Estimates, from a fitted model

For each compound: ML-estimated thermal conductivity λ [W/m·K]; ML-estimated heat of formation [eV/at.]; ML-estimated characteristic Debye temperature [kelvins]
Pd3Ti3Sb4 is 3.4 -0.65 294
Ga2W is 13 -0.03 327
VAg3S4 is 0.8 -0.42 178
K5Ba3TeBr6Cl9 is 0.50 -2.07 159
Mn3Si2Se6 is 3.1 -0.71 200
RbAsS2 (P21/c) is 1.2 -0.74 166
CdS0.25O0.75 is 4.9 -1.19 248
TcCa2I4Br4 is 0.8 -1.28 128